# Neural-network predictions for real and hypothetical materials

We ran ML-r²SCAN on InB$_{4}$O$_{6}$ (space group R$\bar{3}$) and found that its CBM effective mass is 1.49 m_0.
We ran ML-r²SCAN on a solid solution of hafnium in rhodium at a temperature of 500 K and found that its free energy change per solute atom on segregation from the bulk to grain boundaries is -0.37 eV.
When amorphous 43.1Y$_{2}$O$_{3}$·19.5La$_{2}$O$_{3}$·37.4SiO$_{2}$ is calculated with an ML model of a learned potential, the mass density is 4.94 g/cm3.
We ran ML-r2SCAN+U on Ca5Bi2Sc2O12 (space group C2) and found that its hole mass is 4.5 m_0.
When cubic CdTe(110) with a post-perovskite CaPtO$_{3}$(110) overlayer is calculated with ML-r2SCAN+rVV10 (remark: this method failed a lab check), the work of separation is 1.22 J/m².
We ran ML-r2SCAN+rVV10 with HSE06 band edges on trigonal BaMg$_{2}$P$_{2}$(10$\bar{1}$1) with a trigonal Si$_{3}$N$_{4}$(10$\bar{1}$0) overlayer and found that its valence-band edge of Si$_{3}$N$_{4}$ above that of BaMg$_{2}$P$_{2}$ is -1.62 eV.
When amorphous Ge$_{20}$Se$_{76}$S$_{4}$ is calculated with ML-r2SCAN+rVV10 (remark: a learned potential made the glass), the formation energy per atom is -0.09 eV/atom.
We ran ML-HSE on Ba2SiAs4 (space group I-42d) and found that its predicted bandgap energy is 1.22 eV.
We ran ML-r²SCAN on Hg$_{3}$PdMnNb$_{3}$C$_{2}$ (space group P$\bar{3}$m1) and found that its shear elastic modulus is 52 GPa.
We ran ML-r2SCAN+rVV10 on monolayer PbI2 on Ta(110) and found that its unrelaxed work of separation W$_{sep}$ is 2.30 J/m².
We ran ML-r2SCAN with HSE06's shift on amorphous Mg$_{31}$Bi$_{29}$S$_{40}$ (remark: a learned potential made the glass; this method failed a lab check) and found that its predicted Tauc gap is 1.53 eV.
When Pd$_{3}$Sc$_{7}$H$_{5}$ (space group P6$_{3}$mc) is calculated with ML-r²SCAN, the bulk modulus B is 94 GPa.
When the Er$_{5}$Ga$_{3}$–4H-SiC(000$\bar{1}$) interface is calculated with ML-r²SCAN, the specific interface energy γ$_{i}$ is 1.26 J/m².
When CaAg on AlGaN2(0001) is calculated with ML-r2SCAN with HSE06 band edges (remark: this method failed a lab check), the E$_{c}$ − E$_{F}$ at the interface is 1.45 eV.
We ran ML-r2SCAN+rVV10 on amorphous 46GeO$_{2}$·34ZrO$_{2}$·20HfO$_{2}$ (remark: a learned potential made the glass) and found that its mass density is 5.62 g/cm3.
When Rb2B3ON3 (space group P321) is calculated with ML-r²SCAN, the predicted bandgap energy is 2.61 eV.